Surrogate-model predictions for known or invented materials (not calculations).

Task: estimate the ML-r²SCAN result for BaSiV2O8 [P1].
Answer: electronic permittivity 3.44

Task: estimate the ML-r²SCAN result for Be4Zn2Si3Se8S4 [#11].
Answer: electronic permittivity by r2SCAN 5.46

Q: What does ML-r²SCAN and r²SCAN+rVV10 give for ordered Sr3Mg2.5ZnCd1.5S8 [#65]?
A: The electronic permittivity is 5.24.

Task: estimate the ML-HSE06, on the structure from r²SCAN result for Pa3V2Tc4Ge3O24 [#35].
Answer: electronic permittivity 5.61